# Estimates from a network trained on simulations for real and hypothetical materials (not calculations)

- HfAl2Ca3O8 (space group P-3m1): ML-HSE06 predicted Eg^dir 5.50 eV